These calculated values have been blurred a little, so none is exact.

The upper-bound estimate of the three-dimensional migration energy barrier obtained with approximate r2SCAN meta-GGA for diffusion of interstitial Pd in rutile germania (q=+2) is about 1.8 eV.
Within approximate r2SCAN meta-GGA, the ε(0/+1) − Ev for the (Ge_Si–B_C) defect complex in 4H-silicon carbide (P63mc) comes to 0.5 eV.
With the approximate HSE06 with spin–orbit coupling functional, the valence-band edge of Zn0.5625Mg0.4375S0.75Te0.25 above that of Zn0.0625Cd0.375Mg0.5625S for Zn0.5625Mg0.4375S0.75Te0.25/Zn0.0625Cd0.375Mg0.5625S, pseudomorphic on ZnSe(001) works out to about 1.1 eV.
[approximate HSE06 hybrid DFT] The binding energy (positive = bound) for neutral defects for the (Hf_Ga–Fe_Ga) defect complex in β-gallium(III) oxide is about 1.7 eV.
As for the (Si_N–O_N) defect complex in beta-silicon nitride (remark: the host may rearrange around O_N(0)), the binding energy (positive = bound) for neutral defects with approximate HSE06 hybrid DFT comes out at 2.55 eV.
System: S on O's site next to Zr on Hf's site in monoclinic HfO2 (P21/c); functional: approximate r2SCAN meta-GGA; binding energy (positive = bound) for (S_O-Zr_Hf) (q = +2) from S_O (q = +2) + Zr_Hf (q = 0): about 0.13 eV.
Approximate HSE06 with spin–orbit coupling shift in the Schottky barrier for electrons for C in a void of the film (site 2, with 3 Hf and 4 Si as neighbours) at a contact of amorphous Hf0.50Si0.50 on Si, sample 3 (remark: the film changed): 0.19 eV.
